| Compound | Theory | Remark | n-type SBH [eV] |
|---|---|---|---|
| Hf(10-10) contact to 1L MoSSe (S side down) | ML-r2SCAN+rVV10 with HSE06 band edges | this method failed a lab check | 0.98 |
| NiAl(110) contact to 1L MoTe2 | ML-r2SCAN+rVV10 with HSE06 band edges | this method failed a lab check | 0.54 |
| Cu(110) contact to 1L α-In2Se3 (octahedral In down) | ML-r2SCAN+rVV10 with HSE06 band edges | this method failed a lab check | -0.49 |
| CoSi2(111) contact to 1L PdS2 | ML-r2SCAN+rVV10 with HSE06 band edges | this method failed a lab check | 0.76 |
| ZrTe2 contact to 1L GaS | ML-r2SCAN+rVV10 with HSE06 band edges | this method failed a lab check | 1.41 |
| Cu(111) contact to 1L PbI2 | ML-r2SCAN+rVV10 with HSE06 band edges | this method failed a lab check | -0.14 |
| NbC(100) contact to 1L MoS2 | ML-r2SCAN+rVV10 with HSE06 band edges | this method failed a lab check | 0.19 |
| Sn(100) contact to 1L Sb2Te3 | ML-r2SCAN+rVV10 with HSE06 band edges | this method failed a lab check | -0.14 |
| ZrSiS contact to 1L HfSe2 | ML-r2SCAN+rVV10 with HSE06 band edges | this method failed a lab check | 0.28 |
| monolayer PtTe2 on Co(0001) | ML-r2SCAN+rVV10 with HSE06 band edges | this method failed a lab check | 0.92 |
| Ti(0001) contact to 1L Bi2Te3 | ML-r2SCAN+rVV10 with HSE06 band edges | this method failed a lab check | -0.61 |
| As(0001) contact to 1L BiOBr | ML-r2SCAN+rVV10 with HSE06 band edges | this method failed a lab check | -0.14 |
| VN(100) contact to 1L GaS | ML-r2SCAN+rVV10 with HSE06 band edges | this method failed a lab check | 0.40 |
| Ni(111) contact to 1L GeSe | ML-r2SCAN+rVV10 with HSE06 band edges | this method failed a lab check | 0.88 |
| WSi2(110) contact to 1L MoSSe (Se side down) | ML-r2SCAN+rVV10 with HSE06 band edges | this method failed a lab check | 0.70 |
| NiSi2(110) contact to 1L Bi2Se3 | ML-r2SCAN+rVV10 with HSE06 band edges | this method failed a lab check | -0.69 |
| graphite contact to 1L PdSe2 | ML-r2SCAN+rVV10 with HSE06 band edges | this method failed a lab check | 0.99 |
| monolayer GaS on Mo(100) | ML-r2SCAN+rVV10 with HSE06 band edges | this method failed a lab check | 1.46 |
| Sc(10-10) contact to 1L SnO | ML-r2SCAN+rVV10 with HSE06 band edges | this method failed a lab check | 1.85 |
| Au(110) contact to 1L MoTe2 | ML-r2SCAN+rVV10 with HSE06 band edges | this method failed a lab check | 0.54 |
| 1T-TaS2 contact to 1L ZrNCl | ML-r2SCAN+rVV10 with HSE06 band edges | this method failed a lab check | 0.66 |
| monolayer BiOCl on Pd(110) | ML-r2SCAN+rVV10 with HSE06 band edges | this method failed a lab check | 0.01 |
| ZrSiSe contact to 1L SnO | ML-r2SCAN+rVV10 with HSE06 band edges | this method failed a lab check | 2.33 |
| Cu(110) contact to 1L SnS | ML-r2SCAN+rVV10 with HSE06 band edges | this method failed a lab check | 0.72 |